Surrogate-model predictions

MgF2(110)–Cd(0001) interface
functional: ML-estimated r2SCAN+rVV10
remark: this method failed a lab check: a work of adhesion's change between two substrates
work of interfacial separation per unit area: 0.35 J/m2

P63/mmc C(0001) on R-3m RbLaO2(0001)
functional: ML-estimated r2SCAN+rVV10
remark: this method failed a lab check: work of separation
interface separation energy: 0.24 J/m2

Fm-3m TbAs(100) on Pmmn Cu3Al(001)
functional: ML-estimated r2SCAN+rVV10
interface separation energy: 1.72 J/m2

tetragonal NbAs(001)/orthorhombic Hf3AlN(021) junction
functional: ML-estimated r2SCAN+rVV10
interface separation energy: 4.35 J/m2

CsCl-type NdHg(100)/tetragonal TaO2(100) junction
functional: ML-estimated r2SCAN+rVV10
interface separation energy: 2.1 J/m2

trigonal Hf2N2S(01-11)/TiO2(101) [P4_2/mnm] junction
functional: ML-estimated r2SCAN+rVV10
interface separation energy: 1.67 J/m2

Fm-3m NaCl(100) on I41/a SrWO4(001)
functional: ML-estimated r2SCAN+rVV10
interface separation energy: 0.61 J/m2

cubic GeTe(111)/orthorhombic MgB4(100) junction
functional: ML-estimated r2SCAN+rVV10
interface separation energy: 0.89 J/m2

δ-NbN(100)/monoclinic ZrSe3(101) junction
functional: ML-estimated r2SCAN+rVV10
remark: this method failed a lab check: work of separation
interface separation energy: 1.16 J/m2

trigonal Ac2O3(0001)/tetragonal BaTiO3(100) junction
functional: ML-estimated r2SCAN+rVV10
interface separation energy: 1.69 J/m2

X1-La2SiO5(100)/ferroelectric orthorhombic ZrO2(100) junction
functional: ML-estimated r2SCAN+rVV10
interface separation energy: 1.53 J/m2

orthorhombic SrSn(010)/WC-type MoP(10-11) junction
functional: ML-estimated r2SCAN+rVV10
interface separation energy: 1.57 J/m2

rhombohedral RbLuSe2(10-14)/trigonal Cs2PtC2(10-10) junction
functional: ML-estimated r2SCAN+rVV10
interface separation energy: 0.2 J/m2

tetragonal MoSi2(110)/rhombohedral Ni3S2(21-31) junction
functional: ML-estimated r2SCAN+rVV10
interface separation energy: 2.02 J/m2

I4/mmm NbPd3(001) on Fm-3m PaAs(100)
functional: ML-estimated r2SCAN+rVV10
interface separation energy: 3.77 J/m2

rhombohedral CuRhO2(10-11)/tetragonal Cu2S(101) junction
functional: ML-estimated r2SCAN+rVV10
interface separation energy: 1.42 J/m2

cubic GaAs(100)/orthorhombic Pb2OClF(010) junction
functional: ML-estimated r2SCAN+rVV10
interface separation energy: 1.14 J/m2

tetragonal CdAs2(110)/orthorhombic CaH2(001) junction
functional: ML-estimated r2SCAN+rVV10
interface separation energy: 0.91 J/m2

orthorhombic TiSi(001)/CsCl-type LiTl(100) junction
functional: ML-estimated r2SCAN+rVV10
interface separation energy: 1.61 J/m2

orthorhombic Sb2Se3(100)/TiO2(112) [I4_1/amd] junction
functional: ML-estimated r2SCAN+rVV10
interface separation energy: 0.26 J/m2

ReO3(110)–Pb(001) interface
functional: ML-estimated r2SCAN+rVV10
remark: this method has passed no lab check, and failed one on pairs that react
work of interfacial separation per unit area: 0.55 J/m2

cubic Ca(111)/cubic TiIr3(100) junction
functional: ML-estimated r2SCAN+rVV10
interface separation energy: 3.08 J/m2

monoclinic Co2Al9(011)/cubic ZrRu(111) junction
functional: ML-estimated r2SCAN+rVV10
interface separation energy: 4.81 J/m2

rocksaline MgMoN2(0001)/orthorhombic Ag2SeO4(001) junction
functional: ML-estimated r2SCAN+rVV10
interface separation energy: 1.8 J/m2

corundum-structured Ga2O3(0001)–Co(0001) interface
functional: ML-estimated r2SCAN+rVV10
remark: this method failed a lab check: a work of adhesion's change between two substrates
work of interfacial separation per unit area: 1.31 J/m2

Fm-3m ScS(100) on Pnma GeSe(100)
functional: ML-estimated r2SCAN+rVV10
remark: this method failed a lab check: work of separation
interface separation energy: 0.67 J/m2

hexagonal Ru(0001)/rhombohedral B13C2(0001) junction
functional: ML-estimated r2SCAN+rVV10
interface separation energy: 3.93 J/m2

rhombohedral InF3(0001)/zinc-blende AlSb(111)A junction
functional: ML-estimated r2SCAN+rVV10
interface separation energy: 1.01 J/m2

orthorhombic PtSi(101)/hexagonal Re(10-10) junction
functional: ML-estimated r2SCAN+rVV10
interface separation energy: 3.76 J/m2

fcc Al(110)/tetragonal CuAl2(101) junction
functional: ML-estimated r2SCAN+rVV10
interface separation energy: 1.91 J/m2

fcc Al(110)/cubic Co2MnSi(111) junction
functional: ML-estimated r2SCAN+rVV10
interface separation energy: 4.31 J/m2

orthorhombic Nb2B3(010)/monoclinic MoO2(100) junction
functional: ML-estimated r2SCAN+rVV10
interface separation energy: 2.84 J/m2